NdP₂As₂ (space group I4/mmm) / ML-r2SCAN meta-GGA / absorption cross section per unit volume of a small sphere in water from 700 to 1350 nm: 4.9 μm²/μm³
PdMoNiCoIn₂La₆ (space group P1̄) / ML-r2SCAN meta-GGA / absorption cross section per unit volume of a small sphere in water from 700 to 1350 nm: 5.0 μm²/μm³
Nb2W4Mo3 (space group P-3m1) / ML-r2SCAN meta-GGA / absorption cross section per unit volume of a small sphere in water from 700 to 1350 nm: 4.0 μm²/μm³
ErSi (space group Pnma) / ML-r2SCAN meta-GGA / absorption cross section per unit volume of a small sphere in water from 700 to 1350 nm: 7.0 μm²/μm³
Al₄AgY₅ (space group P4/mmm) / ML-r2SCAN meta-GGA / absorption cross section per unit volume of a small sphere in water from 700 to 1350 nm: 3.6 μm²/μm³
La2IrCuP2 (space group P-6m2) / ML-r2SCAN meta-GGA / absorption cross section per unit volume of a small sphere in water from 700 to 1350 nm: 6.0 μm²/μm³
Y2PdCu (space group P21/m) / ML-r2SCAN meta-GGA / absorption cross section per unit volume of a small sphere in water from 700 to 1350 nm: 5.8 μm²/μm³
WTa₂S₆ (space group Pn3̄) / ML-r2SCAN meta-GGA / absorption cross section per unit volume of a small sphere in water from 700 to 1350 nm: 5.7 μm²/μm³
RuMn₄Ti₂Ta₄ (space group Pca2₁) / ML-r2SCAN meta-GGA / absorption cross section per unit volume of a small sphere in water from 700 to 1350 nm: 3.2 μm²/μm³
NiHf₅C₅ (space group C2/m) / ML-r2SCAN meta-GGA / absorption cross section per unit volume of a small sphere in water from 700 to 1350 nm: 5.9 μm²/μm³
Sr2WRhPd2 (space group P3) / ML-r2SCAN meta-GGA / absorption cross section per unit volume of a small sphere in water from 700 to 1350 nm: 5.8 μm²/μm³
Sr₄Cu₃CaO₁₂ (space group Im3̄) / ML-r2SCAN+U / absorption cross section per unit volume of a small sphere in water from 700 to 1350 nm: 7.7 μm²/μm³
IrRu₅Sc₆ (space group Immm) / ML-r2SCAN meta-GGA / absorption cross section per unit volume of a small sphere in water from 700 to 1350 nm: 10 μm²/μm³
BaSr4Mg21Ag6Pd8 (space group Cmmm) / ML-r2SCAN meta-GGA / absorption cross section per unit volume of a small sphere in water from 700 to 1350 nm: 2.7 μm²/μm³
Ga₂YHf₃C₂ (space group P3m1) / ML-r2SCAN meta-GGA / absorption cross section per unit volume of a small sphere in water from 700 to 1350 nm: 5.8 μm²/μm³
AgRuTe4 (space group P2/m) / ML-r2SCAN+rVV10 / absorption cross section per unit volume of a small sphere in water from 700 to 1350 nm: 4.4 μm²/μm³
La₂Ni₃Se₂ (space group C2/m) / ML-r2SCAN meta-GGA / absorption cross section per unit volume of a small sphere in water from 700 to 1350 nm: 5.9 μm²/μm³
PdVLa₂P₂ (space group P4₂/mcm) / ML-r2SCAN meta-GGA / absorption cross section per unit volume of a small sphere in water from 700 to 1350 nm: 6.8 μm²/μm³
U4SiSbSe2 (space group P2/m) / ML-r2SCAN+rVV10 / absorption cross section per unit volume of a small sphere in water from 700 to 1350 nm: 7.3 μm²/μm³
VAu₂Fe₂ (space group Cmmm) / ML-r2SCAN meta-GGA / absorption cross section per unit volume of a small sphere in water from 700 to 1350 nm: 4.2 μm²/μm³
Au₅Ag₅Rh₂ (space group C2/m) / ML-r2SCAN meta-GGA / absorption cross section per unit volume of a small sphere in water from 700 to 1350 nm: 4.1 μm²/μm³
Ta₉Ni₂Se₆ (space group P6̄2m) / ML-r2SCAN meta-GGA / absorption cross section per unit volume of a small sphere in water from 700 to 1350 nm: 4.7 μm²/μm³
GaAgSe₂ (space group R3m) / ML-r2SCAN+rVV10 / absorption cross section per unit volume of a small sphere in water from 700 to 1350 nm: 3.6 μm²/μm³
Sr2RuSSe (space group P4/mmm) / ML-r2SCAN meta-GGA / absorption cross section per unit volume of a small sphere in water from 700 to 1350 nm: 6.2 μm²/μm³